Values estimated by a neural network for known or invented materials.

PbRb2S4Zn (I-42m, #121) by ML-r2SCAN meta-GGA -> predicted electronic band gap 1.66 eV
As2B4O11 (P-1, #2) by ML-r2SCAN+D4 -> predicted electronic band gap 4.94 eV
Al2Au3Cu4 (Cmmm, #65) by ML-r2SCAN meta-GGA -> predicted electronic band gap 0.00 eV
I2Mn2SSe (C2, #5) by ML-r2SCAN+rVV10 -> predicted electronic band gap 0.00 eV